Estimated by a model fitted to DFT

When ZrGe(010) with a PdCoO₂(011̄5) overlayer is calculated with ML-predicted r2SCAN+rVV10, the work of separation is 3.61 J/m². When KErS₂(0001) with an YSi(001) overlayer is calculated with ML-predicted r2SCAN+rVV10 (remark: this method failed a lab check: work of separation), the work of separation is 0.26 J/m². When PdCoO₂(011̄2) with a HfTe₃(001) overlayer is calculated with ML-predicted r2SCAN+rVV10, the work of separation is 0.87 J/m². When AgMg(110) on Sr-ended SrVO3(001) (cubic perovskite structure) is calculated with ML-predicted r2SCAN+rVV10 (remark: this method has passed no lab check, and failed one on pairs that react), the work of separation is 0.98 J/m². When Ca₂Si(011) with a ScNiSb(110) overlayer is calculated with ML-predicted r2SCAN+rVV10, the work of separation is 1.48 J/m². We ran ML-predicted r2SCAN+rVV10 on FePt(001) with a Ti₃SiC₂(101̄2) overlayer and found that its work of separation is 4.06 J/m². When Cu₂ZnGeTe₄(001) with a BaO(100) overlayer is calculated with ML-predicted r2SCAN+rVV10, the work of separation is 1.03 J/m². We ran ML-predicted r2SCAN+rVV10 on CuInSe₂(103) with an Ar(100) overlayer and found that its work of separation is 0.13 J/m².